These calculated values have been blurred a little, so none is exact

| Crystal | Space group | System | Theory | Remark | Result |
|---|---|---|---|---|---|
| baddeleyite-type hafnium(IV) oxide | - | tantalum–tin complex (Ta(Hf)–Sn(Hf)) | approximate HSE | some electrons of Sn_Hf–Ta_Hf(-2) may be the host's own | binding energy (positive if bound) for (Sn(Hf)–Ta(Hf))²⁻ from Sn(Hf)²⁻ + Ta(Hf)⁰ 0.22 eV |
| quartz (silicon(IV) oxide) | P3₂21 | boron-for-silicon substitution (B(Si)) | approximate HSE | - | (+/0) level relative to the valence band maximum 0.02 eV |
| 4H-carborundum | - | scandium–phosphorus complex (Sc(Si)–P(C)) | approximate HSE | - | binding energy (positive if bound) for (P(C)–Sc(Si))⁰ from P(C)⁺ + Sc(Si)⁻ 0.48 eV |
| gallium mononitride | - | vacancy–iron complex (v(Ga)–Fe(Ga)) | approximate HSE | - | (0/-) level relative to the valence band maximum 1.35 eV |
| alpha-aluminum(III) oxide | - | lanthanum–germanium complex (La(Al)–Ge(Al)) | approximate HSE | some electrons of Ge_Al–La_Al(-3) may be the host's own | (-/3-) level's depth below the conduction band minimum 1.12 eV |
| elemental silicon | - | phosphorus–gold complex (P(Si)–Au(Si)) | approximate HSE | - | binding energy (positive if bound) for E_F = E_v + E_g/2 0.84 eV |
| monoclinic ZrO2 | P21/c | F on O's site next to N on O's site | approximate HSE | - | binding energy (positive if bound) for (F(O)–N(O))⁻ from F(O)⁰ + N(O)⁻ 0.29 eV |
| C | Fd-3m | P on C's site next to P on C's site | approximate HSE | - | binding energy (positive if bound) for (P(C)–P(C))²⁺ from P(C)⁺ + P(C)⁺ -3.49 eV |
| aluminium nitride | - | hydrogen–vacancy complex (Hᵢ–v(Al)) | approximate HSE | - | (0/-) level's depth below the conduction band minimum 3.88 eV |